Sb47Te33Se20 glass (at.%); ML-r2SCAN+rVV10 (remark: a learned potential made the glass); Young modulus: 21.4 GPa
Co73Sr12Si15 glass (at.%); ML-DFT-r2SCAN (remark: a learned potential made the glass; the modulus is about 15% above a fully relaxed glass's); Young modulus: 95 GPa
Co64Zn12Al3B21 glass (at.%); ML-DFT-r2SCAN (remark: a learned potential made the glass; the modulus is about 15% above a fully relaxed glass's); Young modulus: 164 GPa
amorphous Fe85Ta6Zr9; ML-DFT-r2SCAN (remark: a learned potential made the glass; the modulus is about 15% above a fully relaxed glass's); Young modulus: 135 GPa
C48H27B25 glass (density 1.536 g/cm³); ML-r2SCAN+rVV10 (remark: a learned potential made the glass); Young modulus: 93 GPa
amorphous Si46Fe39Al15 oxynitride with 65% N; ML-r2SCAN+rVV10 (remark: a learned potential made the glass); Young modulus: 163 GPa
amorphous Ga74La22Hf4 oxide; ML-r2SCAN+rVV10 (remark: a learned potential made the glass); Young modulus: 100 GPa
Co50Fe38P12 glass (at.%); ML-DFT-r2SCAN (remark: a learned potential made the glass; the modulus is about 15% above a fully relaxed glass's); Young modulus: 156 GPa